Estimates, from a fitted model

Each compound, then its ML-estimated Debye temperature θ_D [K]
LaGaOs3 (No. 129) 227
YCr12SO14 533
TaSiS2 335
EuSiAu 222
RbMgBi 187
V11Ge7.25As0.75 486
CaPt2Sn4 217
CeBiP 201
Nb2.64Al1.36 418
Nb1.45Cr1.55 401
Sc5GaSn2W2 310
ErCu2Si2 405
LiYbSi 290
YAlBi 230
BaAg2Si2 295
V0.25Ta0.75 252
HfZrAuN0.98C0.02 (No. 63) 308
Ca3In2Sb4 211
ZrInGe2 339
HfAsSe 311
PrAsSe 278
CuIr2O3.6S0.4 291
TmMnSi (No. 62) 342
CaSiNiHO5 552